Predictions of a model fitted to DFT:

formula  space group  method  F_vib(1000 K) [meV/atom]
orthorhombic Li3Sb7  P212121, orthorhombic  ML-r2SCAN meta-GGA  -479
Rb2GeS3  C2/m  ML-r²SCAN+rVV10  -445
cubic SrZn  Pm-3m, cubic  ML-r2SCAN meta-GGA  -558
tetragonal AcTl2O4Cl  P4/mmm, tetragonal  ML-r2SCAN meta-GGA  -359
triclinic Tb2Cu(SeO4)2(TeO3)2  P-1, triclinic  ML-r2SCAN meta-GGA  -237
hexagonal ScInGa7Co4Cu3  P63mc, hexagonal  ML-r2SCAN meta-GGA  -387
trigonal TmAgTe2  P-3m1, trigonal  ML-r²SCAN+rVV10  -556
cubic ZrMo2  Fd-3m, cubic  ML-r2SCAN meta-GGA  -364
triclinic Li3MnF6  P1, triclinic  ML-r²SCAN+U  -240
orthorhombic SmFeO3  Pnma, orthorhombic  ML-r²SCAN+U  -234
triclinic Ca6Mg5ZnCu4Si2P12  P-1, triclinic  ML-r2SCAN meta-GGA  -326
rhombohedral CaLaAsSe  R3m, rhombohedral  ML-r²SCAN+rVV10  -436